Surrogate-model predictions

We ran ML-predicted r²SCAN+rVV10 on Fm-3m DyH2(111) on Cmcm YSi(010) and found that its W_sep is 1.37 J/m2.